Estimates for ideal, clean interfaces

[ML-predicted r2SCAN+rVV10] SiO2 (100) [I-42d]/WO3 (001) stack: work of separation = 1.5 J/m²
[ML-predicted r2SCAN+rVV10] TbHg (111)/BaSi2O5 (100) stack (remark: this method failed a lab check: work of separation): work of separation = 1.1 J/m²
[ML-predicted r2SCAN+rVV10] NbO (100)/δ-NbN (100) stack: work of separation = 4.7 J/m²
[ML-predicted r2SCAN+rVV10] PbF2 (110)/BeTe (110) stack: work of separation = 1.2 J/m²
[ML-predicted r2SCAN+rVV10] Ta2Ni (101)/SiS2 (110) stack (remark: this method failed a lab check: work of separation): work of separation = 2 J/m²
[ML-predicted r2SCAN+rVV10] Ca3SiO (110)/trigonal Pr2O3 (0001) stack: work of separation = 1 J/m²
[ML-predicted r2SCAN+rVV10] HfRu (111)/Sc5Si3 (0001) stack: work of separation = 4.6 J/m²
[ML-predicted r2SCAN+rVV10] LaNi2 (111)/GeSb2Te4 (0001) stack (remark: this method failed a lab check: work of separation): work of separation = 1.6 J/m²
[ML-predicted r2SCAN+rVV10] Sr (10-11)/NbB2 (10-11) stack: work of separation = 2 J/m²
[ML-predicted r2SCAN+rVV10] Bi2Ir2O7 (111)/HfS2 (0001) stack (remark: this method failed a lab check: work of separation): work of separation = 1 J/m²
[ML-predicted r2SCAN+rVV10] Mo3Ge (110)/Ag2O (110) stack (remark: this method failed a lab check: work of separation): work of separation = 4.7 J/m²
[ML-predicted r2SCAN+rVV10] Pt (111) in contact with TaSi2 (11−21) (remark: this method has passed no lab check, and failed one on pairs that react): work of separation = 4.8 J/m²
[ML-predicted r2SCAN+rVV10] AgBr (100)/CaNb2O4 (100) stack: work of separation = 1 J/m²
[ML-predicted r2SCAN+rVV10] Ta2B (101)/SrTiO3 (100) stack (remark: this method failed a lab check: work of separation): work of separation = 3 J/m²
[ML-predicted r2SCAN+rVV10] NbAs2 (20-1)/TlI (010) stack (remark: this method failed a lab check: work of separation): work of separation = 0.6 J/m²
[ML-predicted r2SCAN+rVV10] Ag (111)/Li2PdO2 (011) stack (remark: this method failed a lab check: work of separation): work of separation = 0.8 J/m²